# ML estimates for known or invented materials

an Y2Au/6H-SiC(0001) Schottky contact was studied in ML-r2SCAN with HSE06 band edges (remark: this method failed a lab check), where its n-type Schottky barrier height equals 0.97 eV.
Within ML-r2SCAN+rVV10, germanium barium oxide glass (Ba/(Ge+Ba) = 0.32) (remark: a learned potential made the glass) is found to have a volumetric mass density of 4.69 g cm⁻³.
Within ML-r2SCAN+U, trigonal Re2Ni11GeO23 (P321) (remark: without LO-TO splitting) is found to have a maximum zone-center phonon frequency (no LO-TO splitting) of 806 cm-1.
1L HfS2 supported on Ti2CCl2 was studied in ML-r2SCAN+rVV10, where its unrelaxed separation energy per unit area equals 0.24 J/m^2.